Predictions of a model fitted to DFT for possibly hypothetical materials.

When the ruthenium(0001)–tantalum pentoxide (110) interface is calculated with ML-r²SCAN+rVV10 with HSE06 band edges, the barrier height ΦBn is 1.81 eV.

We ran ML-r²SCAN+rVV10 with HSE06 band edges on Au(111) on LiGaO2(100) (β-NaFeO2 structure) and found that its barrier height ΦBn is 2.41 eV.

When Zr(0001) on LaOBr(001) (matlockite structure) is calculated with ML-r²SCAN+rVV10 with HSE06 band edges, the barrier height ΦBn is 1.02 eV.

We ran ML-r²SCAN+rVV10 with HSE06 band edges on the iron(110)–baddeleyite-type hafnium oxide (001) interface and found that its barrier height ΦBn is 1.64 eV.

When the cobalt(0001)–lanthanum indate (001) interface is calculated with ML-r²SCAN+rVV10 with HSE06 band edges, the barrier height ΦBn is 1.38 eV.

We ran ML-r²SCAN+rVV10 with HSE06 band edges on La(111) on BaO(110) (rock salt structure) and found that its barrier height ΦBn is -0.10 eV.

When the iridium(111)–yttrium phosphate (100) interface is calculated with ML-r²SCAN+rVV10 with HSE06 band edges, the barrier height ΦBn is 4.24 eV.

We ran ML-r²SCAN+rVV10 with HSE06 band edges on the hafnium(0001)–zinc blende-type silicon carbide (110) interface and found that its barrier height ΦBn is 0.51 eV.

We ran ML-r²SCAN+rVV10 with HSE06 band edges on the copper(001)–bismuth oxide (010) interface and found that its barrier height ΦBn is 1.19 eV.

When the niobium(110)–lanthanum oxyorthosilicate (100) interface is calculated with ML-r²SCAN+rVV10 with HSE06 band edges, the barrier height ΦBn is 1.80 eV.

When Re(0001) on BN(0001) (layered boron nitride structure) is calculated with ML-r²SCAN+rVV10 with HSE06 band edges, the barrier height ΦBn is 2.82 eV.

We ran ML-r²SCAN+rVV10 with HSE06 band edges on Zn(0001) on MgAl2O4(001) (spinel structure) and found that its barrier height ΦBn is 3.15 eV.

We ran ML-r²SCAN+rVV10 with HSE06 band edges on the iridium(111)–SrO-terminated strontium titanate (001) interface and found that its barrier height ΦBn is 1.84 eV.

We ran ML-r²SCAN+rVV10 with HSE06 band edges on the niobium(110)–tin dioxide (110) interface and found that its barrier height ΦBn is -0.49 eV.

We ran ML-r²SCAN+rVV10 with HSE06 band edges on AgMg(110) on TeO2(100) (paratellurite structure) and found that its barrier height ΦBn is 1.47 eV.

When the bismuth(0001)–sodium oxide (110) interface is calculated with ML-r²SCAN+rVV10 with HSE06 band edges, the barrier height ΦBn is 1.19 eV.